| Formula | Space group | Case | Functional | Result |
|---|---|---|---|---|
| monoclinic HgNi₃V₄O₁₄ | P2₁/c | temp. 300 K | ML-r²SCAN+U | isotopically pure lattice thermal conductivity 2.2 W/(m K) |
| orthorhombic Ba₅In₁₀Te₁₂Ir₈ | Pbcm | - | ML-r2SCAN | mean lattice thermal conductivity with one isotope of each element at 300 K by the Boltzmann equation in r2SCAN 0.9 W/(m K) |